Values estimated by a neural network for real and hypothetical materials

ML-r²SCAN+rVV10 with HSE06 band edges run on cubic Na₂S(111)/hexagonal CdSe(112̄0) interface finished: valence offset (film less substrate) = -0.49 eV